Approximate values: calculated results with some random noise added.

Q: What is the approximate r²SCAN grain boundary segregation energy per defect for a Σ17(223) grain boundary in Cu, second form, with S for its roomy atom? A: about -0.6 eV.
The entry for Sn migration by the vacancy mechanism in CaF2 (Fm-3m, fluorite-type, on Ca's site, paired with a vacancy of Ca, charge 0) records the approximate HSE06 highest transition state energy for dopant hopping as about 1.44 eV.
Going by approximate HSE06, the pair binding energy (energy cost of separating the pair) for neutral defects for the complex formed by substitutional fluorine on the oxygen site and interstitial nitrogen in monoclinic hafnium oxide (#14) (remark: F_O–N_i can rearrange into a lower defect; N_i can rearrange into a lower defect) should be 3.45 eV.
The approximate HSE06 value of the metastable (0/1-) thermodynamic transition level below the conduction band edge for the complex formed by substitutional tin on the silicon site and interstitial copper in low quartz (silica) (remark: the host may rearrange around Sn_Si–Cu_i(-1)) is 3.49 eV.
System: the complex formed by substitutional fluorine on the oxygen site and a hafnium-site vacancy in zircon-type hafnium silicate (remark: the host may rearrange around F_O–v_Hf(+1)); functional: approximate r²SCAN; metastable (1+/0) thermodynamic transition level above the valence band edge: -0.25 eV.
Next is the junction between In0.25Al0.4375Ga0.3125N and In0.1875Al0.1875Ga0.625N, coherently strained to (0001)-oriented GaN (remark: this method failed a lab check: barrier for holes), where approximate HSE06 with spin–orbit coupling puts the Ev(In0.25Al0.4375Ga0.3125N) - Ev(In0.1875Al0.1875Ga0.625N) at about 0.1 eV.
Approximate r²SCAN | the complex formed by substitutional niobium on the hafnium site and substitutional sulfur on the oxygen site in monoclinic hafnium oxide (#14) (remark: a level of Nb_Hf–S_O may be missing) | metastable (5+/4+) thermodynamic transition level above the valence band edge | about 1.51 eV
Property: GB segregation energy at the energetically preferred site; system: Mo in the Ir matrix (T = 600 K); approximate r²SCAN value: -0.32 eV.
Result for a film of crystalline NbTiN2 on Al2O3, interfacial oxygen 4.5 nm⁻² (remark: a learned potential made the glass), approximate r²SCAN level, ideal work of separation with unrelaxed surfaces: about 3.90 J/m^2.
We report the approximate r2SCAN+rVV10 with HSE06 band edges Ec(WSeS) - Ec(Mo0.75W0.25Te2) for WSeS on Mo0.75W0.25Te2 as about 0.3 eV.
Estimated pair binding energy (energy cost of separating the pair) for F_O^1+ + N_O^4+ → (F_O-N_O)^5+ for the complex formed by substitutional fluorine on the oxygen site and substitutional nitrogen on the oxygen site in tetragonal zirconium silicate (#141) (remark: F_O–N_O(+5) may not be converged; the host may rearrange around F_O–N_O(+5); the host may rearrange around N_O(+4)) (approximate HSE06): -0.9 eV.
Density functional theory with approximate HSE06 puts the metastable (0/1-) thermodynamic transition level below the conduction band edge for the complex formed by substitutional carbon on the silicon site and the oxygen self-interstitial in alpha-quartz silica at 2.7 eV.
The approximate PBE0 prediction for the (2+/1+) thermodynamic transition level above the valence band edge of the complex formed by substitutional germanium on the aluminum site and an aluminum-site vacancy in alpha-alumina (#167) (remark: Ge_Al–v_Al(+2) can rearrange into a lower defect; the host may rearrange around Ge_Al–v_Al(+2); Ge_Al–v_Al can rearrange into a lower defect) is about 0.95 eV.
